Estimates, from a fitted model

# ML-estimated static permittivity; ML-estimated thermal conductivity λ [W/m·K]; ML-estimated energy gap [eV]; ML-estimated linear coefficient of thermal expansion [10⁻⁶ K⁻¹]
HgGeTePbI8: 15.3 0.323 1.75 26.3
SbH6Cl3O3: 7.5 1.03 4.45 30.9
LaEuO3: 23.8 3.48 3.63 9.3
LaTe2PO8: 13.6 1.42 4.53 12.1
SrRh2O4: 11.9 5.2 1.69 9.2
YTaPtO6 [Pnma]: 17.7 4.31 2.35 6.2
PbZr0.64Ti0.36O3 [R3c]: 170 1.34 3.64 6.6
Mn4Si2H2O9: 9.1 2.93 4.95 9.0
LiRu3O8: 28.3 10.3 0.14 9.6
NdSbO3: 16.6 1.91 3.02 11.8
La0.45Ca0.55MnO3: 25.4 7.8 1.30 11.7
BiAsOS2: 82 1.16 1.37 15.0
WSeBr4: 7.0 1.05 1.76 28.6
Ta2Cd2Te7: 24.8 0.70 0.24 12.6
NaSmO2 [R-3m]: 14.7 4.38 5.44 14.5
FeSiSnO5: 9.4 3.65 2.77 6.8